Neural-network predictions (not simulated directly).

We ran ML-r2SCANh on tetragonal Sr2SeO5 (I4mm) (remark: without LO-TO splitting) and found that its highest Γ-point phonon frequency is 857 1/cm. When Rh(111) on LaGaO3(010) (orthorhombic perovskite structure) is calculated with ML-r2SCAN+rVV10 (remark: this method failed a lab check), the work of separation is 2.22 J/m2. We ran ML-r2SCAN+rVV10 on BL GaTe (SG #194) (remark: this method failed a lab check) and found that its work of separation is 0.232 J/m2. When the (011) surface of triclinic LiAs10 (P-1) (from the bulk band edges) is calculated with ML-HSE06, the ionization energy is 4.89 eV. We ran ML-HSE06 on CsCrBr4 (C2/m) and found that its predicted bandgap is 2.68 eV. When the (102) surface of tetragonal molybdic anhydride (P4/ncc) (from the bulk band edges) is calculated with ML-r2SCAN, the ionization energy is 8.65 eV. When the (10-10) surface of rhombohedral K3LiBr4 (R-3c) is calculated with ML-r2SCAN+rVV10, the surface energy γ is 0.26 J/m2. When non-crystalline Ta0.37Si0.36Sc0.23Ti0.04O1.43N0.43 is calculated with ML-r2SCAN (remark: a learned potential made the glass), the per-atom formation energy is -2.61 eV atom⁻¹. When Sr and Ba on each other's sites in Ba2Sr5Ca5 (C2/m) (charge: 0) is calculated with ML-r2SCAN, the formation energy of a pair of neighbouring anti-site defects is -0.18 eV. When tetragonal Cr5B3 (001)/monoclinic InGa3N4 (010) [wurtzite (11-20)] is calculated with ML-r2SCAN+rVV10 (remark: this method failed a lab check), the work of separation is 3.90 J/m2. When P4/mmm MnPt(110) on P42/mnm TaO2(110) is calculated with ML-r2SCAN+rVV10 (remark: this method failed a lab check), the work of separation is 1.98 J/m2. When a substitutional Hf impurity at the Sn site (Hf(Sn)) in orthorhombic dizinc stannate (Cmmm) (in the growth that favours it most) is calculated with ML-r2SCAN with HSE06 band edges (remark: further charges may be stable), the midgap formation energy is 0.17 eV. We ran ML-r2SCAN with HSE06's shift on amorphous Sb50Se23Te27 (remark: a learned potential made the glass; this method failed a lab check) and found that its predicted Tauc bandgap E_g is 0.63 eV. We ran ML-HSE06 on a substitutional N impurity at the O site (N(O)) in monoclinic silver(I) selenite (P21/c) (remark: further charges may be stable) and found that its (1+/0) CTL above the VBM is 0.51 eV. When Ta on Ca's site in Ca3ZrTa2SiAg2O11 (P1) (in the growth that favours it most) is calculated with ML-r2SCAN with HSE06 band edges (remark: further charges may be stable), the midgap formation energy is 3.45 eV. When orthorhombic AgVO(SeO3)2 (Cmcm) is calculated with ML-r2SCAN+rVV10, the electron band mass is 3.5 m0.